* junction between LaInO<sub>3</sub> and KNbO<sub>3</sub>, strained to LSAT (001): an ML model of a dielectric-dependent hybrid+SOC (remark: this method failed a lab check) conduction band offset (KNbO<sub>3</sub> relative to LaInO<sub>3</sub>) -2.36 eV
* junction between Ba<sub>x</sub>Sr<sub>1−x</sub>HfO<sub>3</sub> (x = 0.5) and Ba<sub>x</sub>Sr<sub>1−x</sub>ZrO<sub>3</sub> (x = 0.5), strained to KNbO<sub>3</sub> (001): an ML model of a dielectric-dependent hybrid+SOC (remark: this method failed a lab check) conduction band offset (Ba<sub>0.5</sub>Sr<sub>0.5</sub>ZrO<sub>3</sub> relative to Ba<sub>0.5</sub>Sr<sub>0.5</sub>HfO<sub>3</sub>) -0.42 eV
* Sr0.5Pb0.5Sn0.75Ti0.25O3/PbHfO3 on PbSnO3(001): an ML model of a dielectric-dependent hybrid+SOC (remark: this method failed a lab check) conduction band offset (PbHfO<sub>3</sub> relative to Sr<sub>0.5</sub>Pb<sub>0.5</sub>Sn<sub>0.75</sub>Ti<sub>0.25</sub>O<sub>3</sub>) -0.26 eV
* BaSnO3/LaScO3 on SrTiO3(001): an ML model of a dielectric-dependent hybrid+SOC (remark: this method failed a lab check) conduction band offset (LaScO<sub>3</sub> relative to BaSnO<sub>3</sub>) 3.23 eV
* PbZr0.75Hf0.25O3/BaZr0.25Ti0.75O3 on BaZrO3(001): an ML model of a dielectric-dependent hybrid+SOC (remark: this method failed a lab check) conduction band offset (BaZr<sub>0.25</sub>Ti<sub>0.75</sub>O<sub>3</sub> relative to PbZr<sub>0.75</sub>Hf<sub>0.25</sub>O<sub>3</sub>) -0.84 eV
* junction between β-Al<sub>0.5</sub>In<sub>0.25</sub>Ga<sub>1.25</sub>O<sub>3</sub> and β-Al<sub>x</sub>In<sub>1−x</sub>GaO<sub>3</sub> (x = 0.75), strained to β-Al<sub>0.75</sub>Ga<sub>1.25</sub>O<sub>3</sub> (010): an ML model of a dielectric-dependent hybrid+SOC (remark: this method failed a lab check) conduction band offset (β-Al<sub>0.75</sub>In<sub>0.25</sub>GaO<sub>3</sub> relative to β-Al<sub>0.5</sub>In<sub>0.25</sub>Ga<sub>1.25</sub>O<sub>3</sub>) 0.31 eV
* junction between AgTaO<sub>3</sub> and Ba<sub>x</sub>Ca<sub>1−x</sub>SnO<sub>3</sub> (x = 0.5), strained to SrHfO<sub>3</sub> (001): an ML model of a dielectric-dependent hybrid+SOC (remark: this method failed a lab check) conduction band offset (Ba<sub>0.5</sub>Ca<sub>0.5</sub>SnO<sub>3</sub> relative to AgTaO<sub>3</sub>) -0.45 eV
* junction between β-(In<sub>x</sub>Ga<sub>1−x</sub>)<sub>2</sub>O<sub>3</sub> (x = 0.25) and β-(Al<sub>x</sub>Ga<sub>1−x</sub>)<sub>2</sub>O<sub>3</sub> (x = 0.375), strained to β-AlGaO<sub>3</sub> (001): an ML model of a dielectric-dependent hybrid+SOC (remark: this method failed a lab check) conduction band offset (β-Al<sub>0.75</sub>Ga<sub>1.25</sub>O<sub>3</sub> relative to β-In<sub>0.5</sub>Ga<sub>1.5</sub>O<sub>3</sub>) 1.14 eV
* junction between Sr<sub>0.5</sub>Ca<sub>0.5</sub>Zr<sub>0.5</sub>Ti<sub>0.5</sub>O<sub>3</sub> and SrHf<sub>x</sub>Sn<sub>1−x</sub>O<sub>3</sub> (x = 0.75), strained to BaSn<sub>0.75</sub>Ti<sub>0.25</sub>O<sub>3</sub> (001): an ML model of a dielectric-dependent hybrid+SOC (remark: this method failed a lab check) conduction band offset (SrHf<sub>0.75</sub>Sn<sub>0.25</sub>O<sub>3</sub> relative to Sr<sub>0.5</sub>Ca<sub>0.5</sub>Zr<sub>0.5</sub>Ti<sub>0.5</sub>O<sub>3</sub>) 1.72 eV
* Ba0.5Pb0.5Zr0.5Ge0.5O3/K0.5Ag0.5Ta0.25Nb0.75O3 on CaZrO3(001): an ML model of a dielectric-dependent hybrid+SOC (remark: this method failed a lab check) conduction band offset (K<sub>0.5</sub>Ag<sub>0.5</sub>Ta<sub>0.25</sub>Nb<sub>0.75</sub>O<sub>3</sub> relative to Ba<sub>0.5</sub>Pb<sub>0.5</sub>Zr<sub>0.5</sub>Ge<sub>0.5</sub>O<sub>3</sub>) -1.83 eV
* NaSbO3/CaSnO3 on LSAT(001): an ML model of a dielectric-dependent hybrid+SOC (remark: this method failed a lab check) conduction band offset (CaSnO<sub>3</sub> relative to NaSbO<sub>3</sub>) 1.81 eV
* LaAl0.75Sc0.25O3/PbHfO3 on KTa0.25Nb0.75O3(001): an ML model of a dielectric-dependent hybrid+SOC (remark: this method failed a lab check) conduction band offset (PbHfO<sub>3</sub> relative to LaAl<sub>0.75</sub>Sc<sub>0.25</sub>O<sub>3</sub>) -2.14 eV
* junction between β-(Al<sub>x</sub>Ga<sub>1−x</sub>)<sub>2</sub>O<sub>3</sub> (x = 0.125) and β-Ga<sub>2</sub>O<sub>3</sub>, strained to β-Al<sub>0.25</sub>In<sub>0.5</sub>Ga<sub>1.25</sub>O<sub>3</sub> (−201): an ML model of a dielectric-dependent hybrid+SOC (remark: this method failed a lab check) conduction band offset (β-Ga<sub>2</sub>O<sub>3</sub> relative to β-Al<sub>0.25</sub>Ga<sub>1.75</sub>O<sub>3</sub>) -0.16 eV
* CaZr0.25Hf0.75O3/SrTiO3 on BaTiO3(001): an ML model of a dielectric-dependent hybrid+SOC (remark: this method failed a lab check) conduction band offset (SrTiO<sub>3</sub> relative to CaZr<sub>0.25</sub>Hf<sub>0.75</sub>O<sub>3</sub>) -2.34 eV
* junction between Ca<sub>x</sub>Pb<sub>1−x</sub>TiO<sub>3</sub> (x = 0.5) and KTa<sub>x</sub>Nb<sub>1−x</sub>O<sub>3</sub> (x = 0.5), strained to LaAl<sub>0.75</sub>Ga<sub>0.25</sub>O<sub>3</sub> (001): an ML model of a dielectric-dependent hybrid+SOC (remark: this method failed a lab check) conduction band offset (KTa<sub>0.5</sub>Nb<sub>0.5</sub>O<sub>3</sub> relative to Ca<sub>0.5</sub>Pb<sub>0.5</sub>TiO<sub>3</sub>) -0.39 eV
* junction between β-Al<sub>0.75</sub>In<sub>0.5</sub>Ga<sub>0.75</sub>O<sub>3</sub> and β-AlIn<sub>x</sub>Ga<sub>1−x</sub>O<sub>3</sub> (x = 0.25), strained to β-Al<sub>0.5</sub>Ga<sub>1.5</sub>O<sub>3</sub> (−201): an ML model of a dielectric-dependent hybrid+SOC (remark: this method failed a lab check) conduction band offset (β-AlIn<sub>0.25</sub>Ga<sub>0.75</sub>O<sub>3</sub> relative to β-Al<sub>0.75</sub>In<sub>0.5</sub>Ga<sub>0.75</sub>O<sub>3</sub>) 0.47 eV
* junction between β-Al<sub>1.25</sub>In<sub>0.5</sub>Ga<sub>0.25</sub>O<sub>3</sub> and β-(In<sub>x</sub>Ga<sub>1−x</sub>)<sub>2</sub>O<sub>3</sub> (x = 0.125), strained to β-Al<sub>0.5</sub>Ga<sub>1.5</sub>O<sub>3</sub> (−201): an ML model of a dielectric-dependent hybrid+SOC (remark: this method failed a lab check) conduction band offset (β-In<sub>0.25</sub>Ga<sub>1.75</sub>O<sub>3</sub> relative to β-Al<sub>1.25</sub>In<sub>0.5</sub>Ga<sub>0.25</sub>O<sub>3</sub>) -0.64 eV
* β-Al1.25In0.25Ga0.5O3/β-Al1.5In0.25Ga0.25O3 on β-Ga2O3(−201): an ML model of a dielectric-dependent hybrid+SOC (remark: this method failed a lab check) conduction band offset (β-Al<sub>1.5</sub>In<sub>0.25</sub>Ga<sub>0.25</sub>O<sub>3</sub> relative to β-Al<sub>1.25</sub>In<sub>0.25</sub>Ga<sub>0.5</sub>O<sub>3</sub>) 0.24 eV
* junction between PbSnO<sub>3</sub> and PbTiO<sub>3</sub>, strained to Ba<sub>0.5</sub>Ca<sub>0.5</sub>TiO<sub>3</sub> (001): an ML model of a dielectric-dependent hybrid+SOC (remark: this method failed a lab check) conduction band offset (PbTiO<sub>3</sub> relative to PbSnO<sub>3</sub>) -0.19 eV
* junction between Sr<sub>x</sub>Pb<sub>1−x</sub>ZrO<sub>3</sub> (x = 0.5) and Y<sub>x</sub>Bi<sub>1−x</sub>ScO<sub>3</sub> (x = 0.5), strained to SrTiO<sub>3</sub> (001): an ML model of a dielectric-dependent hybrid+SOC (remark: this method failed a lab check) conduction band offset (Y<sub>0.5</sub>Bi<sub>0.5</sub>ScO<sub>3</sub> relative to Sr<sub>0.5</sub>Pb<sub>0.5</sub>ZrO<sub>3</sub>) 0.15 eV
* LaScO3/K0.5Ag0.5NbO3 on SrTiO3(001): an ML model of a dielectric-dependent hybrid+SOC (remark: this method failed a lab check) conduction band offset (K<sub>0.5</sub>Ag<sub>0.5</sub>NbO<sub>3</sub> relative to LaScO<sub>3</sub>) -3.28 eV
* NaTa0.25Sb0.75O3/KTaO3 on KTaO3(001): an ML model of a dielectric-dependent hybrid+SOC (remark: this method failed a lab check) conduction band offset (KTaO<sub>3</sub> relative to NaTa<sub>0.25</sub>Sb<sub>0.75</sub>O<sub>3</sub>) 0.42 eV
* junction between KTa<sub>x</sub>Sb<sub>1−x</sub>O<sub>3</sub> (x = 0.75) and BaTiO<sub>3</sub>, strained to K<sub>0.5</sub>Ag<sub>0.5</sub>Nb<sub>0.75</sub>Sb<sub>0.25</sub>O<sub>3</sub> (001): an ML model of a dielectric-dependent hybrid+SOC (remark: this method failed a lab check) conduction band offset (BaTiO<sub>3</sub> relative to KTa<sub>0.75</sub>Sb<sub>0.25</sub>O<sub>3</sub>) -0.30 eV
* junction between PbSnO<sub>3</sub> and SrZr<sub>x</sub>Sn<sub>1−x</sub>O<sub>3</sub> (x = 0.25), strained to KTaO<sub>3</sub> (001): an ML model of a dielectric-dependent hybrid+SOC (remark: this method failed a lab check) conduction band offset (SrZr<sub>0.25</sub>Sn<sub>0.75</sub>O<sub>3</sub> relative to PbSnO<sub>3</sub>) 1.30 eV
* junction between β-(Al<sub>x</sub>Ga<sub>1−x</sub>)<sub>2</sub>O<sub>3</sub> (x = 0.125) and β-Ga<sub>2</sub>O<sub>3</sub>, strained to β-Al<sub>1.25</sub>In<sub>0.25</sub>Ga<sub>0.5</sub>O<sub>3</sub> (−201): an ML model of a dielectric-dependent hybrid+SOC (remark: this method failed a lab check) conduction band offset (β-Ga<sub>2</sub>O<sub>3</sub> relative to β-Al<sub>0.25</sub>Ga<sub>1.75</sub>O<sub>3</sub>) -0.17 eV
* β-In2O3/β-AlGaO3 on β-Al1.25Ga0.75O3(010): an ML model of a dielectric-dependent hybrid+SOC (remark: this method failed a lab check) conduction band offset (β-AlGaO<sub>3</sub> relative to β-In<sub>2</sub>O<sub>3</sub>) 2.70 eV
* junction between SrTi<sub>x</sub>Ge<sub>1−x</sub>O<sub>3</sub> (x = 0.25) and AgTaO<sub>3</sub>, strained to LaScO<sub>3</sub> (001): an ML model of a dielectric-dependent hybrid+SOC (remark: this method failed a lab check) conduction band offset (AgTaO<sub>3</sub> relative to SrTi<sub>0.25</sub>Ge<sub>0.75</sub>O<sub>3</sub>) 0.04 eV
* β-Al0.75In0.5Ga0.75O3/β-Al0.25In0.25Ga1.5O3 on β-Al0.5In0.5GaO3(−201): an ML model of a dielectric-dependent hybrid+SOC (remark: this method failed a lab check) conduction band offset (β-Al<sub>0.25</sub>In<sub>0.25</sub>Ga<sub>1.5</sub>O<sub>3</sub> relative to β-Al<sub>0.75</sub>In<sub>0.5</sub>Ga<sub>0.75</sub>O<sub>3</sub>) -0.20 eV
* junction between CaHf<sub>x</sub>Sn<sub>1−x</sub>O<sub>3</sub> (x = 0.25) and LaSc<sub>x</sub>Y<sub>1−x</sub>O<sub>3</sub> (x = 0.25), strained to PrScO<sub>3</sub> (001): an ML model of a dielectric-dependent hybrid+SOC (remark: this method failed a lab check) conduction band offset (LaSc<sub>0.25</sub>Y<sub>0.75</sub>O<sub>3</sub> relative to CaHf<sub>0.25</sub>Sn<sub>0.75</sub>O<sub>3</sub>) 2.07 eV
* junction between β-(Al<sub>x</sub>Ga<sub>1−x</sub>)<sub>2</sub>O<sub>3</sub> (x = 0.375) and β-Al<sub>0.25</sub>In<sub>0.25</sub>Ga<sub>1.5</sub>O<sub>3</sub>, strained to β-Al<sub>1.25</sub>In<sub>0.25</sub>Ga<sub>0.5</sub>O<sub>3</sub> (−201): an ML model of a dielectric-dependent hybrid+SOC (remark: this method failed a lab check) conduction band offset (β-Al<sub>0.25</sub>In<sub>0.25</sub>Ga<sub>1.5</sub>O<sub>3</sub> relative to β-Al<sub>0.75</sub>Ga<sub>1.25</sub>O<sub>3</sub>) -0.50 eV
* junction between Ba<sub>x</sub>Pb<sub>1−x</sub>ZrO<sub>3</sub> (x = 0.5) and BaZrO<sub>3</sub>, strained to PbZrO<sub>3</sub> (001): an ML model of a dielectric-dependent hybrid+SOC (remark: this method failed a lab check) conduction band offset (BaZrO<sub>3</sub> relative to Ba<sub>0.5</sub>Pb<sub>0.5</sub>ZrO<sub>3</sub>) 0.13 eV
* β-Al0.5Ga1.5O3/β-Al0.25In0.25Ga1.5O3 on β-Al0.25Ga1.75O3(−201): an ML model of a dielectric-dependent hybrid+SOC (remark: this method failed a lab check) conduction band offset (β-Al<sub>0.25</sub>In<sub>0.25</sub>Ga<sub>1.5</sub>O<sub>3</sub> relative to β-Al<sub>0.5</sub>Ga<sub>1.5</sub>O<sub>3</sub>) -0.26 eV